Estimated by a model fitted to DFT

compound	symmetry	case	method	migration barrier [eV]
In2O3	Ia-3, no. 206	N diffusing interstitially, bixbyite, 3- charge state	ML-estimated DFT (r2SCAN)	2.02